Estimates for ideal, clean interfaces

With surrogate r2SCAN+rVV10, we obtain for Cu₆Sn₅(001)/Co₂Si(101) a work per unit area to separate the interface into two free surfaces of 3.04 J/m^2.

Calculations on LaMg₂(110)/SiC(110) (F-43m) with surrogate r2SCAN+rVV10 (remark: this method failed a lab check: work of separation) yield a work per unit area to separate the interface into two free surfaces of 3.02 J/m^2.

Calculations on MoGe₂(001)/TeO₃(11-20) with surrogate r2SCAN+rVV10 (remark: this method failed a lab check: work of separation) yield a work per unit area to separate the interface into two free surfaces of 3.64 J/m^2.

Calculations on δ-NbN(100)/Ni₃C(10-14) with surrogate r2SCAN+rVV10 yield a work per unit area to separate the interface into two free surfaces of 3.35 J/m^2.